Predictions of a model fitted to DFT for real and hypothetical materials (not simulated directly):

ML-HSE06 predicts that the (103) surface of Ga₄LuKO₈ (space group I4mm) (from the bulk band edges) has a VBM depth below vacuum of 7.5 eV.
ML-r2SCAN+rVV10 gives the (101̄) surface of H₅Sb₃O₁₀ (space group P1̄) (from the bulk band edges) a VBM depth below vacuum of 7.6 eV.